Estimates for ideal, clean interfaces

cubic NaCl(100) with a monoclinic Nb$_{6}$C$_{5}$(021) overlayer by estimated r2SCAN+rVV10 (remark: this method failed a lab check: work of separation) → work of separation (WoS) 0.67 J m-2
hexagonal Hf(0001) with a hexagonal Y$_{5}$Ge$_{3}$(10$\bar{1}$0) overlayer by estimated r2SCAN+rVV10 → work of separation (WoS) 3.1 J m-2
tetragonal Hf$_{3}$Te$_{2}$(001) with a cubic BaNbO$_{3}$(100) overlayer by estimated r2SCAN+rVV10 → work of separation (WoS) 0.85 J m-2
fcc Ni(100) with a hcp Os(0001) overlayer by estimated r2SCAN+rVV10 → work of separation (WoS) 5.64 J m-2
rutile RuO$_{2}$(100) with a bcc Nb(111) overlayer by estimated r2SCAN+rVV10 → work of separation (WoS) 5.23 J m-2
cubic Li$_{3}$Sb(100) with a tetragonal NbAs(101) overlayer by estimated r2SCAN+rVV10 (remark: this method failed a lab check: work of separation) → work of separation (WoS) 1.29 J m-2
Sb(0001)–B-terminated NbB$_{2}$(0001) (aluminium diboride type) interface by estimated r2SCAN+rVV10 (remark: this method has passed no lab check, and failed one on pairs that react) → interfacial cleavage energy 0.91 J m-2
P42/mnm MoO2(101) on R-3m RbTmS2(10-14) by estimated r2SCAN+rVV10 (remark: this method failed a lab check: work of separation) → work of separation (WoS) 1.01 J m-2
γ′-Cu$_{3}$Al(001) with a cubic ScAl$_{3}$(100) overlayer by estimated r2SCAN+rVV10 → work of separation (WoS) 2.78 J m-2
fcc Pb(111) with a cubic LaZn(110) overlayer by estimated r2SCAN+rVV10 → work of separation (WoS) 1.49 J m-2
P63/mmc Hf2S(10-12) on R-3m RbTmO2(10-11) by estimated r2SCAN+rVV10 (remark: this method failed a lab check: work of separation) → work of separation (WoS) 1.76 J m-2
rhombohedral LiRhO$_{2}$(10$\bar{1}$4) with a rock-salt MgO(100) overlayer by estimated r2SCAN+rVV10 → work of separation (WoS) 2.76 J m-2